Estimated by a model fitted to DFT

| crystal | method | remark | result |
|---|---|---|---|
| cadmium telluride (100) (F-43m)/sodium bromide (100) (Fm-3m) stack | ML-r2SCAN+rVV10 | - | ideal work of separation (W_sep) 0.2 J/m^2 |
| tungsten(111) (Im-3m)/copper(110) (Fm-3m) stack | ML-r2SCAN+rVV10 | - | ideal work of separation (W_sep) 4.2 J/m^2 |
| disilicon dinitride oxide (110) (Cmc21)/cadmium cyanamide (01-12) (R-3m) stack | ML-r2SCAN+rVV10 | - | ideal work of separation (W_sep) 1.6 J/m^2 |
| Pm-3n Mo3Si(100) on P63/mmc Ti(0001) | ML-r2SCAN+rVV10 | - | ideal work of separation (W_sep) 5 J/m^2 |
| lead(111) on top of pentatungsten trisilicide (101) | ML-r2SCAN+rVV10 | this method has passed no lab check, and failed one on pairs that react | separation work 1.8 J/m^2 |
| strontium(111) on top of V-terminated trivanadium silicide (111) | ML-r2SCAN+rVV10 | this method has passed no lab check, and failed one on pairs that react | separation work 1.7 J/m^2 |
| copper dialuminide (101) (I4/mcm)/titanium aluminide (110) (P4/mmm) stack | ML-r2SCAN+rVV10 | - | ideal work of separation (W_sep) 2.7 J/m^2 |
| cobalt(II) fluoride (100) (P42/mnm)/disilicon dinitride oxide (100) (Cmc21) stack | ML-r2SCAN+rVV10 | - | ideal work of separation (W_sep) 2.5 J/m^2 |
| TiAlN2(001) (P4/mmm) [rock salt (100)]/strontium metaantimonate (10-12) (P-31m) stack | ML-r2SCAN+rVV10 | this method failed a lab check: work of separation | ideal work of separation (W_sep) 2.1 J/m^2 |
| Pnnm PtGe2(110) on Pm-3m BaSnO3(100) | ML-r2SCAN+rVV10 | this method failed a lab check: work of separation | ideal work of separation (W_sep) 1.3 J/m^2 |
| boron phosphide (110) (F-43m)/thallium(I) oxide (0001) (R-3m) stack | ML-r2SCAN+rVV10 | - | ideal work of separation (W_sep) 0.4 J/m^2 |
| Pm-3m BaZrO3(110) on Fm-3m SnF3(100) | ML-r2SCAN+rVV10 | - | ideal work of separation (W_sep) 1.4 J/m^2 |
| barium hydride chloride (001) (P4/nmm)/zinc rhodium oxide (100) (Fd-3m) stack | ML-r2SCAN+rVV10 | - | ideal work of separation (W_sep) 1.1 J/m^2 |
| ruthenium(10-10) (P63/mmc)/scandium digermanide (021) (Cmcm) stack | ML-r2SCAN+rVV10 | - | ideal work of separation (W_sep) 3.9 J/m^2 |
| zirconium carbide (100) (Fm-3m)/strontium telluride (100) (Fm-3m) stack | ML-r2SCAN+rVV10 | this method failed a lab check: work of separation | ideal work of separation (W_sep) 0.6 J/m^2 |
| Pnma CoB(110) on Cmcm YGe(010) | ML-r2SCAN+rVV10 | - | ideal work of separation (W_sep) 3.3 J/m^2 |
| Ti3Se4(10-10) (P63/m)/zinc selenide (110) (F-43m) stack | ML-r2SCAN+rVV10 | this method failed a lab check: work of separation | ideal work of separation (W_sep) 0.8 J/m^2 |
| Fm-3m Co2MnSn(111) on Cmcm BaPd(010) | ML-r2SCAN+rVV10 | - | ideal work of separation (W_sep) 2 J/m^2 |
| CuZn(110) on top of molybdenum trioxide (100) | ML-r2SCAN+rVV10 | this method failed a lab check: a work of adhesion's change between two substrates | separation work 0.8 J/m^2 |
| LiGa(111) (Fd-3m)/titanium monosilicide (001) (Pnma) stack | ML-r2SCAN+rVV10 | - | ideal work of separation (W_sep) 1.5 J/m^2 |
| Pm-3m CsPbBr3(100) on I4/mmm Ba2ZnN2(001) | ML-r2SCAN+rVV10 | - | ideal work of separation (W_sep) 0.8 J/m^2 |
| CaAg(010) (Cmcm)/trinickel boride (010) (Pnma) stack | ML-r2SCAN+rVV10 | - | ideal work of separation (W_sep) 2.6 J/m^2 |
| molybdenum mononitride (11-20) (P63mc)/ZrRh3(111) (Pm-3m) stack | ML-r2SCAN+rVV10 | - | ideal work of separation (W_sep) 4.4 J/m^2 |
| P63/mcm Hf5Si3(10-10) on I-42d ZnSiAs2(110) | ML-r2SCAN+rVV10 | this method failed a lab check: work of separation | ideal work of separation (W_sep) 2.7 J/m^2 |